Estimates for ideal, clean interfaces

[ML-r2SCAN+rVV10] orthorhombic TaNi3(100)/cubic Nb3Au(110) interface: work of separation (WoS) = 4.51 J/m2
[ML-r2SCAN+rVV10] hexagonal Re(0001)/cubic Ni3Si(100) interface: work of separation (WoS) = 5.68 J/m2
[ML-r2SCAN+rVV10] rhombohedral YOF(01-12)/rhombohedral BiI3(0001) interface: work of separation (WoS) = 0.27 J/m2
[ML-r2SCAN+rVV10] cubic Pd(111)/cubic CdTe(111)A interface (remark: this method failed a lab check: work of separation): work of separation (WoS) = 1.5 J/m2
[ML-r2SCAN+rVV10] tetragonal PrOBr(001)/tetragonal CaMoO4(001) interface: work of separation (WoS) = 0.31 J/m2
[ML-r2SCAN+rVV10] cubic TiN(100)/cubic ZrMo2(110) interface: work of separation (WoS) = 3.08 J/m2
[ML-r2SCAN+rVV10] CoAl(110) in contact with Ti-terminated 211 MAX-structured Ti2AlN(0001) (remark: this method has passed no lab check, and failed one on pairs that react): interfacial cleavage energy = 5.04 J/m2
[ML-r2SCAN+rVV10] orthorhombic RuAs2(101)/cubic SrTiO3(100) interface: work of separation (WoS) = 1.02 J/m2
[ML-r2SCAN+rVV10] cubic DyH2(111)/cubic Ti2C(100) interface: work of separation (WoS) = 2.11 J/m2
[ML-r2SCAN+rVV10] hexagonal Y5Si3(10-10)/tetragonal AgLaOS(102) interface (remark: this method failed a lab check: work of separation): work of separation (WoS) = 2.21 J/m2
[ML-r2SCAN+rVV10] orthorhombic W2C(010)/orthorhombic Nb5B6(010) interface: work of separation (WoS) = 5.1 J/m2
[ML-r2SCAN+rVV10] tetragonal Y2BiO2(103)/cubic RuAl(100) interface: work of separation (WoS) = 2.75 J/m2
[ML-r2SCAN+rVV10] orthorhombic Ba2ZnAs2(010)/tetragonal BaS3(001) interface: work of separation (WoS) = 0.94 J/m2
[ML-r2SCAN+rVV10] cubic AlAs(110)/tetragonal ZnSnAs2(100) interface: work of separation (WoS) = 1.05 J/m2
[ML-r2SCAN+rVV10] R-3m Ti5Al2C3(0001) on I-42d MgGeP2(110) (remark: this method failed a lab check: work of separation): work of separation (WoS) = 3.22 J/m2
[ML-r2SCAN+rVV10] tetragonal MnPt(001)/monoclinic ZrMo2O8(001) interface (remark: this method failed a lab check: work of separation): work of separation (WoS) = 2.22 J/m2
[ML-r2SCAN+rVV10] orthorhombic Ir2Si(100)/cubic ZrRh3(110) interface: work of separation (WoS) = 4.79 J/m2
[ML-r2SCAN+rVV10] cubic PdGa(100)/rhombohedral LaAlO3(01-12) interface (remark: this method failed a lab check: work of separation): work of separation (WoS) = 1 J/m2
[ML-r2SCAN+rVV10] cubic Cu3Au(100)/cubic Cs2SnCl6(100) interface (remark: this method failed a lab check: work of separation): work of separation (WoS) = 0.29 J/m2
[ML-r2SCAN+rVV10] Pm-3m ThTe(111) on Fm-3m Ca(110): work of separation (WoS) = 1.24 J/m2
[ML-r2SCAN+rVV10] Im-3m Cs(100) on Fm-3m LaSe(100): work of separation (WoS) = 0.27 J/m2
[ML-r2SCAN+rVV10] tetragonal MnPt(001)/tetragonal BaTiO3(100) interface (remark: this method failed a lab check: work of separation): work of separation (WoS) = 2.46 J/m2
[ML-r2SCAN+rVV10] Immm V3B4(001) on Fd-3m Si(110) (remark: this method failed a lab check: work of separation): work of separation (WoS) = 4.03 J/m2
[ML-r2SCAN+rVV10] P42/mnm CoGa3(001) on Fm-3m CaTe(100) (remark: this method failed a lab check: work of separation): work of separation (WoS) = 1.08 J/m2